Estimated by a model fitted to DFT

We ran surrogate r²SCAN on C-vacancy-assisted migration of C-site Cu in 3C-SiC (q=+1) and found that its migration barrier is 4.87 eV.

When a Lu–Na defect pair (Lu_Hf–Naᵢ) in monoclinic HfO₂ is calculated with ML-estimated HSE06 (remark: shallow levels aren't counted), the (0/−) thermodynamic transition level above the valence band edge is 5.65 eV.